Pb4MgO5 (No. 165) | ML-r2SCAN | electronic contribution to the dielectric constant 5.69
Sr5Ca3Te2Se11 (No. 2) | ML-HSE06 | electronic contribution to the dielectric constant 6.96
CdBPO5 (No. 154) | ML-r2SCAN | electronic contribution to the dielectric constant 2.98
Li2GaBO4 (Pca21) | ML-r2SCAN | electronic contribution to the dielectric constant 2.95
Na2SiS3 (No. 12) | ML-r2SCAN and r2SCAN+rVV10 | electronic contribution to the dielectric constant 3.69
K2Hg2(SO3)Cl4 (P21/m) | ML-HSE06 | electronic contribution to the dielectric constant 3.00
Mg2CrO4 (C2/c) | ML-HSE06, on the structure from r2SCAN+U | HSE06 electronic dielectric constant 4.04
NiSbBO5 (No. 15) | ML-HSE06 | electronic contribution to the dielectric constant 3.77
Sc2TiO5 (No. 63) | ML-HSE06 | electronic contribution to the dielectric constant 4.06
BaZnSnSe4 (No. 9) | ML-r2SCAN and r2SCAN+rVV10 | electronic contribution to the dielectric constant 5.90
Hf2SnO6 (No. 87) | ML-r2SCAN0 | electronic contribution to the dielectric constant 3.34
ScPS4 (P-1) | ML-HSE06 | electronic contribution to the dielectric constant 5.06
Sr3Ca6ScInO15 (P-1) | ML-r2SCAN | electronic contribution to the dielectric constant 3.59
Al2GeS (I-42d) | ML-r2SCAN | ion-clamped dielectric constant (r²SCAN) 8.9
Sr4Ti11O26 (P1) | ML-r2SCANh | electronic contribution to the dielectric constant 4.67
LiAl4Ag3Te4Se4 (No. 9) | ML-HSE06 | electronic contribution to the dielectric constant 6.14
Zn2SiO5 (Imm2) | ML-HSE06 | electronic contribution to the dielectric constant 2.59
Rb2CaZn2O4 (No. 12) | ML-r2SCAN | electronic contribution to the dielectric constant 3.38
CsGa(PO4)F (No. 15) | ML-r2SCAN | electronic contribution to the dielectric constant 2.56
GaVO4 (gallium vanadate) (No. 65) | ML-r2SCAN | ion-clamped dielectric constant (r²SCAN) 7.10
Cs6Co4Ag2Te3SeS6 (P21/c) | ML-r2SCAN | ion-clamped dielectric constant (r²SCAN) 6.69
Bi3Al5O12 (Ia-3d) | ML-r2SCAN | electronic contribution to the dielectric constant 4.59
Cr9NiW4O23 (No. 38) | ML-HSE06, on the structure from r2SCAN+U | electronic contribution to the dielectric constant 6.04
TlSbSiO5 (No. 148) | ML-PBEsol+U | electronic contribution to the dielectric constant 3.59